Within ML-r2SCAN, a neutral H vacancy in Y4InMoH2N2 [P4/nmm] (H-rich) is found to have a formation energy of 1.28 eV. A neutral magnesium-site vacancy (V<sub>Mg</sub>) in Mg<sub>3</sub>InN [Pm-3m] (under magnesium-rich conditions) was studied in ML-r2SCAN, where its formation energy equals 1.51 eV. A neutral zirconium-site vacancy (V<sub>Zr</sub>) in Ba<sub>2</sub>ZrTiO<sub>6</sub> [I4mm] (under zirconium-rich conditions) was studied in ML-r2SCAN, where its formation energy equals 15.11 eV. Within ML-r2SCAN, a neutral tin-site vacancy (V<sub>Sn</sub>) in SnO<sub>2</sub> [Pbca] (under tin-rich conditions) is found to have a formation energy of 11.46 eV. A neutral silicon-site vacancy (V<sub>Si</sub>) in ordered TiGe<sub>0.125</sub>Si<sub>0.875</sub> [P-1] (under silicon-rich conditions) was studied in ML-r2SCAN, where its formation energy equals 2.55 eV. Within ML-r2SCAN, a neutral gold-site vacancy (V<sub>Au</sub>) in RhAuBi<sub>4</sub> [C2/m] (under gold-rich conditions) is found to have a formation energy of 0.59 eV. A neutral tellurium-site vacancy (V<sub>Te</sub>) in LiBiTeS [P4/nmm] (under tellurium-rich conditions) was studied in ML-r2SCAN+rVV10, where its formation energy equals 1.62 eV. A neutral Sr-site vacancy in AuSr2N [R3m] (Sr-rich) was studied in ML-r2SCAN, where its formation energy equals 3.62 eV. Within ML-r2SCAN, a neutral scandium-site vacancy (V<sub>Sc</sub>) in Sc<sub>3</sub>Ag<sub>2</sub>Ge<sub>3</sub> [Cmcm] (under scandium-rich conditions) is found to have a formation energy of 2.76 eV. A neutral monovacancy (V<sub>B</sub>) in B [R-3m] (under boron-rich conditions) was studied in ML-r2SCAN, where its formation energy equals 3.44 eV. Within ML-r2SCAN, a neutral oxygen-site vacancy (V<sub>O</sub>) in Gd<sub>2</sub>ScAlO<sub>6</sub> [P2<sub>1</sub>/c] (under oxygen-rich conditions) is found to have a formation energy of 6.96 eV. A neutral Ag vacancy in AgHg3InTeO4 [P1] (Ag-rich) was studied in ML-r2SCAN+rVV10, where its formation energy equals 0.74 eV. A neutral oxygen-site vacancy (V<sub>O</sub>) in Sr<sub>5</sub>GeB<sub>4</sub>O<sub>13</sub> [P-1] (under oxygen-rich conditions) was studied in ML-r2SCAN, where its formation energy equals 4.32 eV. A neutral Y vacancy in Y2AlGe6 [C2/m] (Y-rich) was studied in ML-r2SCAN, where its formation energy equals 3.66 eV. A neutral Ir vacancy in Ac2Ir3Sn5 [Ibam] (Ir-rich) was studied in ML-r2SCAN, where its formation energy equals 1.09 eV. Within ML-r2SCAN, a neutral magnesium-site vacancy (V<sub>Mg</sub>) in SrMgSi<sub>2</sub>F<sub>12</sub> [P-3] (under magnesium-rich conditions) is found to have a formation energy of 14.24 eV. A neutral oxygen-site vacancy (V<sub>O</sub>) in LiSbO<sub>3</sub> [R3c] (under oxygen-rich conditions) was studied in ML-r2SCAN, where its formation energy equals 3.70 eV. A neutral O vacancy in Mg3Sc2Si3O12 [Ia-3d] (O-rich) was studied in ML-r2SCAN, where its formation energy equals 6.18 eV. Within ML-r2SCAN, a neutral O vacancy in NaDyP2O7·2H2O [P21/c] (O-rich) is found to have a formation energy of 3.91 eV. A neutral carbon-site vacancy (V<sub>C</sub>) in ordered Zr<sub>0.25</sub>Ti<sub>0.75</sub>C [Pm-3m] (under carbon-rich conditions) was studied in ML-r2SCAN, where its formation energy equals 0.42 eV. Within ML-r2SCAN, a neutral oxygen-site vacancy (V<sub>O</sub>) in Sr<sub>2</sub>Ti<sub>2</sub>As<sub>2</sub>OF<sub>2</sub> [I4/mmm] (under oxygen-rich conditions) is found to have a formation energy of 6.08 eV. Within ML-r2SCAN, a neutral nitrogen-site vacancy (V<sub>N</sub>) in Ge<sub>2</sub>SiN<sub>4</sub> [P2<sub>1</sub>/m] (under nitrogen-rich conditions) is found to have a formation energy of 3.20 eV. A neutral magnesium-site vacancy (V<sub>Mg</sub>) in CaMgZn<sub>11</sub> [Cmmm] (under magnesium-rich conditions) was studied in ML-r2SCAN, where its formation energy equals 0.91 eV. Within ML-r2SCAN, a neutral palladium-site vacancy (v<sub>Pd</sub>) in CaYVSiPd<sub>11</sub> [P4/mmm] (under palladium-rich conditions) is found to have a formation energy of 1.16 eV. A neutral copper-site vacancy (V<sub>Cu</sub>) in Cu<sub>2</sub>MgSiS<sub>4</sub> [I-42m] (under copper-rich conditions) was studied in ML-r2SCAN, where its formation energy equals 0.61 eV. Within ML-r2SCAN, a neutral La vacancy in LaAs3O9 [P21/m] (La-rich) is found to have a formation energy of 15.54 eV. A neutral sulfur-site vacancy (V<sub>S</sub>) in Al<sub>2</sub>CS [Pm] (under sulfur-rich conditions) was studied in ML-r2SCAN+rVV10, where its formation energy equals 4.62 eV. Within ML-r2SCAN, a neutral lanthanum-site vacancy (V<sub>La</sub>) in La<sub>2</sub>MoTe<sub>4</sub> [I-42m] (under lanthanum-rich conditions) is found to have a formation energy of 4.28 eV. Within ML-r2SCAN, a neutral rhodium-site vacancy (V<sub>Rh</sub>) in LiRhIr<sub>2</sub> [Fm-3m] (under rhodium-rich conditions) is found to have a formation energy of 1.82 eV. A neutral tantalum-site vacancy (V<sub>Ta</sub>) in Ba<sub>2</sub>TaN<sub>3</sub> [Cmce] (under tantalum-rich conditions) was studied in ML-r2SCAN, where its formation energy equals 8.02 eV. A neutral gallium-site vacancy (V<sub>Ga</sub>) in YMg<sub>4</sub>Ga<sub>2</sub> [P4<sub>2</sub>/mnm] (under gallium-rich conditions) was studied in ML-r2SCAN, where its formation energy equals 1.71 eV. Within ML-r2SCAN, a neutral lanthanum-site vacancy (V<sub>La</sub>) in LaScHf<sub>2</sub>O<sub>7</sub> [Imma] (under lanthanum-rich conditions) is found to have a formation energy of 13.14 eV.